Estimates, from a fitted model

Each compound, then its ML-estimated thermal conductivity [W/(m K)]
Zr0.5Y0.5O1.926: 2.38
Ba0.27Sr0.73LiF3: 2.19
NaCsI2 (space group I4/mcm, no. 140): 0.60
NaYTe2 (space group R-3m): 2.04
In0.8Ga0.2P: 14.8
O2Ti0.7Zr0.3: 3.40
DyOBiSe2: 1.41
La0.9Sm0.1N0.94: 2.49
Mg2Ge0.86Si0.14: 4.04
Li2SiGe0.08Te0.92O6: 4.00
Pd2W: 45.2
strontium thioaluminate: 2.29
Bi2YZn2: 2.30
CrSnTe3: 1.20
YbCd9P3I3Cl9: 0.75
Mn2AuS3: 2.01
LiTbGe: 2.75
Sr(HO)2: 8.1
Zn7GeAs6: 2.48
PrCo2Sb0.1P1.9: 14.8
Ho1.97Ni0.03O3: 7.5
Bi1.19Sb0.81Se3: 0.61
Cu0.95Pd0.05: 249
CoCu3P7: 4.08
Pr2Mn2O7: 3.71
Hf10FeBi5: 3.76
KSi3HO7: 1.97
Nb0.97Cs0.03P0.95: 18.1
Mg3TlIn5Bi6Se20: 0.487
PdSi2: 29.5
HoCd6B3Se4O20: 1.36
Nd7Ge2S11Br7: 0.85